Output of a DFT surrogate for materials that may not exist:

Within ML-r2SCAN+D3, amorphous Ga17Ge32As22S29 (at.%) (remark: a learned potential made the glass) is found to have a formation energy of -0.2 eV atom⁻¹. Within ML-r2SCAN, amorphous (SiO2)0.555(Sc2O3)0.174(Al2O3)0.116(TiO2)0.155 (remark: a learned potential made the glass) is found to have a formation energy of -3.2 eV atom⁻¹. Within ML-r2SCAN+D3, amorphous Ga15Ge8Sb14S63 (at.%) (remark: a learned potential made the glass) is found to have a formation energy of -0.4 eV atom⁻¹. amorphous (Ga2O3)0.389(SrO)0.611 was studied in ML-r2SCAN (remark: a learned potential made the glass), where its formation energy equals -2.6 eV atom⁻¹. amorphous (La2O3)0.508(SiO2)0.438(Y2O3)0.055 was studied in ML-r2SCAN (remark: a learned potential made the glass), where its formation energy equals -3.5 eV atom⁻¹. Within ML-r2SCAN, amorphous (SiO2)0.726(Al2O3)0.166(Sc2O3)0.108 (remark: a learned potential made the glass) is found to have a formation energy of -3.1 eV atom⁻¹. amorphous Sc0.62Y0.22Al0.16O1.018N0.321 was studied in ML-r2SCAN (remark: a learned potential made the glass), where its formation energy equals -2.9 eV atom⁻¹. Within ML-r2SCAN, amorphous (SiO2)0.919(Ta2O5)0.081 (remark: a learned potential made the glass) is found to have a formation energy of -2.9 eV atom⁻¹. amorphous Y41Ge39Al20 oxynitride with 18% N was studied in ML-r2SCAN (remark: a learned potential made the glass), where its formation energy equals -2.7 eV atom⁻¹. Within ML-r2SCAN+D3, amorphous La21Ge12Sb12Te55 (at.%) (remark: a learned potential made the glass) is found to have a formation energy of -0.6 eV atom⁻¹. Within ML-r2SCAN, amorphous (SiO2)0.66(MgO)0.293(Sc2O3)0.047 (remark: a learned potential made the glass) is found to have a formation energy of -3.0 eV atom⁻¹. amorphous Si0.9Ta0.1O1.757N0.195 was studied in ML-r2SCAN (remark: a learned potential made the glass), where its formation energy equals -2.7 eV atom⁻¹.